# Estimates from a network trained on simulations for known or invented materials

Within ML-r2SCAN+rVV10, tetragonal Si<sub>3</sub>Ge(110) [diamond structure (100)] on a cubic BeTe(100) substrate, coincidence cell 2 (remark: this method failed a lab check) is found to have a work of interfacial separation of 1.38 J m⁻².
tetragonal CdZnTe<sub>2</sub>(112) [zincblende (110)] on a monoclinic ZnSiO<sub>3</sub>(100) substrate was studied in ML-r2SCAN+rVV10 (remark: this method failed a lab check), where its work of interfacial separation equals 0.72 J m⁻².
Cmcm YGe3(010) on P4/nmm AgLaOS(001), fit 2 was studied in ML-r2SCAN+rVV10 (remark: this method failed a lab check), where its work of interfacial separation equals 2.15 J m⁻².
Within ML-r2SCAN+rVV10, trigonal La<sub>2</sub>O<sub>3</sub>(0001) on an orthorhombic Ag<sub>2</sub>SO<sub>4</sub>(111) substrate (remark: this method failed a lab check) is found to have a work of interfacial separation of 0.94 J m⁻².
tetragonal Ta<sub>4</sub>N<sub>5</sub>(001) on a tetragonal Ca<sub>4</sub>Bi<sub>2</sub>O(001) substrate, coincidence cell 2 was studied in ML-r2SCAN+rVV10 (remark: this method failed a lab check), where its work of interfacial separation equals 0.95 J m⁻².
cubic Al(111) on an orthorhombic MoP<sub>2</sub>(010) substrate was studied in ML-r2SCAN+rVV10 (remark: this method failed a lab check), where its work of interfacial separation equals 1.58 J m⁻².
Within ML-r2SCAN+rVV10, Pnma NaMgF3(001) on P-43m Cu3VS4(110) (remark: this method failed a lab check) is found to have a work of interfacial separation of 0.62 J m⁻².
Within ML-r2SCAN+rVV10, P-31m CaSb2O6(10-12) on Fm-3m Cu(100), fit 4 (remark: this method failed a lab check) is found to have a work of interfacial separation of 1.66 J m⁻².
Within ML-r2SCAN+rVV10, monoclinic ZnWO<sub>4</sub>(010) on a tetragonal CuBS<sub>2</sub>(103) substrate (remark: this method failed a lab check) is found to have a work of interfacial separation of 0.55 J m⁻².
P63/mcm Ti5Si3(10-10) on P63/mmc Al5C3N(0001) was studied in ML-r2SCAN+rVV10 (remark: this method failed a lab check), where its work of interfacial separation equals 2.17 J m⁻².
orthorhombic Bi<sub>2</sub>TeO<sub>6</sub>(110) on a monoclinic ZnAs<sub>2</sub>(100) substrate was studied in ML-r2SCAN+rVV10 (remark: this method failed a lab check), where its work of interfacial separation equals 1.18 J m⁻².
Within ML-r2SCAN+rVV10, YRh(100) (Pm-3m) on a SiC(110) (F-43m) substrate (remark: this method failed a lab check) is found to have a work of interfacial separation of 3.75 J m⁻².
Within ML-r2SCAN+rVV10, rhombohedral InSe(0001) on a monoclinic ZrO<sub>2</sub>(111) substrate (remark: this method failed a lab check) is found to have a work of interfacial separation of 0.33 J m⁻².
monoclinic Ni<sub>3</sub>Sn<sub>4</sub>(20-1) on a cubic Na<sub>2</sub>S(111) substrate, coincidence cell 2 was studied in ML-r2SCAN+rVV10 (remark: this method failed a lab check), where its work of interfacial separation equals 0.55 J m⁻².
Within ML-r2SCAN+rVV10, P21/c LaVO4(011) on P-4m2 Si3Ge(112) [diamond structure (110)] (remark: this method failed a lab check) is found to have a work of interfacial separation of 1.10 J m⁻².
monoclinic Nb<sub>2</sub>O<sub>5</sub>(001) on a monoclinic TaSb<sub>2</sub>(001) substrate, coincidence cell 3 was studied in ML-r2SCAN+rVV10 (remark: this method failed a lab check), where its work of interfacial separation equals 1.96 J m⁻².
orthorhombic HfGe<sub>2</sub>(001) on a tetragonal InGaAs<sub>2</sub>(100) [zincblende (110)] substrate was studied in ML-r2SCAN+rVV10 (remark: this method failed a lab check), where its work of interfacial separation equals 1.05 J m⁻².
Fd-3m Ge(110) on I41md NbAs(001) was studied in ML-r2SCAN+rVV10 (remark: this method failed a lab check), where its work of interfacial separation equals 3.32 J m⁻².
cubic La<sub>2</sub>Hf<sub>2</sub>O<sub>7</sub>(110) on a trigonal SiO<sub>2</sub>(10-10) substrate, coincidence cell 2 was studied in ML-r2SCAN+rVV10 (remark: this method failed a lab check), where its work of interfacial separation equals 2.07 J m⁻².
Within ML-r2SCAN+rVV10, tetragonal ZnAl<sub>2</sub>Te<sub>4</sub>(100) on an orthorhombic Sr<sub>2</sub>Sn(101) substrate (remark: this method failed a lab check) is found to have a work of interfacial separation of 1.03 J m⁻².
hexagonal LiNbO<sub>2</sub>(0001) on a cubic MgRh<sub>2</sub>O<sub>4</sub>(111) substrate was studied in ML-r2SCAN+rVV10 (remark: this method failed a lab check), where its work of interfacial separation equals 3.07 J m⁻².
orthorhombic Cu<sub>3</sub>Sn(100) on a cubic CoAl(110) substrate was studied in ML-r2SCAN+rVV10 (remark: this method failed a lab check), where its work of interfacial separation equals 3.14 J m⁻².
tetragonal Mo<sub>2</sub>N(001) on a cubic PbS(100) substrate was studied in ML-r2SCAN+rVV10 (remark: this method failed a lab check), where its work of interfacial separation equals 1.77 J m⁻².
Within ML-r2SCAN+rVV10, trigonal Co<sub>2</sub>AlSi<sub>2</sub>(0001) on an orthorhombic SrH<sub>2</sub>(001) substrate (remark: this method failed a lab check) is found to have a work of interfacial separation of 1.36 J m⁻².
Within ML-r2SCAN+rVV10, cubic MgSe(100) on a tetragonal MgF<sub>2</sub>(100) substrate (remark: this method failed a lab check) is found to have a work of interfacial separation of 0.56 J m⁻².
rhombohedral RbNdSe<sub>2</sub>(10-11) on a hexagonal MoTe<sub>2</sub>(0001) substrate was studied in ML-r2SCAN+rVV10 (remark: this method failed a lab check), where its work of interfacial separation equals 0.20 J m⁻².
hexagonal NiSb(0001) on a rhombohedral KPrTe<sub>2</sub>(10-14) substrate was studied in ML-r2SCAN+rVV10 (remark: this method failed a lab check), where its work of interfacial separation equals 1.37 J m⁻².
cubic ScSe(100) on a tetragonal CdZnTe<sub>2</sub>(001) [zincblende (100)] substrate was studied in ML-r2SCAN+rVV10 (remark: this method failed a lab check), where its work of interfacial separation equals 0.61 J m⁻².
Within ML-r2SCAN+rVV10, rhombohedral Ga<sub>2</sub>O<sub>3</sub>(0001) on an orthorhombic Bi<sub>2</sub>S<sub>3</sub>(100) substrate (remark: this method failed a lab check) is found to have a work of interfacial separation of 0.60 J m⁻².
Within ML-r2SCAN+rVV10, I41/amd Zr9S2(001) on Pm-3m BaMoO3(100) (remark: this method failed a lab check) is found to have a work of interfacial separation of 3.61 J m⁻².
cubic Pt(111) on a cubic PbSe(100) substrate was studied in ML-r2SCAN+rVV10 (remark: this method failed a lab check), where its work of interfacial separation equals 1.65 J m⁻².
Fm-3m PbF2(111) on P3121 Se(10-10) was studied in ML-r2SCAN+rVV10 (remark: this method failed a lab check), where its work of interfacial separation equals 0.31 J m⁻².